Output of a DFT surrogate for real and hypothetical materials (not simulated directly):

[ML-r2SCAN+rVV10] ZnS(110) [F-43m] covered by Cu2O(110) [Pn-3m] (remark: this method failed a lab check): work of separation (WoS) = 1.08 J/m²
[ML-r2SCAN+rVV10] SrZnO2(101) [Pnma] covered by Al(111) [Fm-3m] (remark: this method failed a lab check): work of separation (WoS) = 1.16 J/m²
[ML-r2SCAN+rVV10] NaCl(100) [Fm-3m] covered by Ti3AlN(110) [Pm-3m], coincidence cell 2 (remark: this method failed a lab check): work of separation (WoS) = 0.75 J/m²
[ML-r2SCAN+rVV10] BaWO4(001) [I41/a] covered by Ti(0001) [P63/mmc] (remark: this method failed a lab check): work of separation (WoS) = 2.27 J/m²